According to ML-r2SCAN+rVV10, NF$_{3}$·HF (space group Cm) has a valence-band hole effective mass of 13.1 m_0.
At the ML-r2SCAN+rVV10 level, Na$_{2}$CaPtSe$_{4}$ (space group P2/m) shows a valence-band hole effective mass of 1.03 m_0.
At the ML-r²SCAN level, NaBa$_{3}$PuO$_{6}$ (space group R$\bar{3}$c) shows a valence-band hole effective mass of 15.9 m_0.
At the ML-r2SCAN+rVV10 level, PaP2O6F2 (space group P-3m1) shows a valence-band hole effective mass of 40 m_0.
At the ML-r²SCAN level, GdNbTl$_{2}$Si$_{2}$O$_{11}$ (space group P$\bar{1}$) shows a valence-band hole effective mass of 4.3 m_0.
At the ML-r2SCAN+rVV10 level, RbTeH·H$_{2}$O (space group Cmc2$_{1}$) shows a valence-band hole effective mass of 1.26 m_0.
At the ML-r2SCAN, averaged at 300 K, over all directions level, K$_{2}$PdCl$_{6}$ (space group Fm$\bar{3}$m) shows an average hole effective mass of 2.15 m_0.
According to ML-HSE06+SOC, Fe2HgGeTe4 (space group I-42m) has a valence-band hole effective mass of 0.81 m_0.
At the ML-r2SCAN+rVV10 level, CdAl3Sb5 (space group P-4) shows a valence-band hole effective mass of 0.49 m_0.
At the ML-r²SCAN level, CsRb$_{7}$Te$_{8}$F$_{40}$ (space group P2/m) shows a valence-band hole effective mass of 14.4 m_0.
According to ML-HSE06 with spin-orbit coupling where it matters, averaged at 300 K, over all directions, Sr2YBiSe5 (space group Cmc21) has an average effective mass of holes with the HSE06 hybrid functional of 0.59 m_0.
According to ML-HSE06 with spin-orbit coupling where it matters, averaged at 300 K, over all directions, Be4TeS3 (space group Pmn21) (carriers: holes) has an average effective mass of holes with the HSE06 hybrid functional of 0.66 m_0.
At the ML-r2SCAN+rVV10 level, Ti(HAsO$_{3}$)$_{2}$·2H$_{2}$O (space group P2$_{1}$/c) shows a valence-band hole effective mass of 6.2 m_0.
At the ML-r2SCAN+rVV10 level, Cd2PCl (space group P-4m2) shows a valence-band hole effective mass of 0.84 m_0.
According to ML-r2SCAN+rVV10, Cs$_{2}$YCuBr$_{6}$ (space group Fm$\bar{3}$m) has a valence-band hole effective mass of 1.97 m_0.
According to ML-r2SCAN+rVV10, without spin-orbit coupling, averaged at 300 K, over all directions, AgPuH$_{2}$Cl$_{8}$ (space group P$\bar{1}$) has an average hole effective mass of 4.2 m_0.
According to ML-r2SCAN+rVV10, Ag3HgI3 (space group C2/m) has a valence-band hole effective mass of 0.87 m_0.
According to ML-r2SCAN+rVV10, Rb$_{2}$TeBr$_{2}$Cl$_{4}$ (space group I4/m) has a valence-band hole effective mass of 1.43 m_0.
At the ML-r²SCAN level, Pb$_{2}$AlSbO$_{6}$ (space group Fm$\bar{3}$m) shows a valence-band hole effective mass of 1.04 m_0.
At the ML-r²SCAN level, BaSrF$_{4}$ (space group I4$_{1}$/amd) shows a valence-band hole effective mass of 4.9 m_0.
According to ML-r2SCAN+rVV10, C10H12O4 (space group P21/c) has a valence-band hole effective mass of 5.7 m_0.
According to ML-r2SCAN+rVV10, FrAgZnS2 (space group Cmme) has a valence-band hole effective mass of 0.88 m_0.
At the ML-r²SCAN level, Sr$_{3}$CaGa$_{2}$As$_{16}$ (space group P1) shows a valence-band hole effective mass of 0.83 m_0.
At the ML-r²SCAN level, CaZrSi6O15·2H2O (space group C2/m) shows a valence-band hole effective mass of 8.3 m_0.